Approximate values from a learned model for materials that may not exist (not calculations)

formula, space group, method, high-frequency relative permittivity
C8H8ClNO2, P-1, ML-DFT-HSE06, 2.90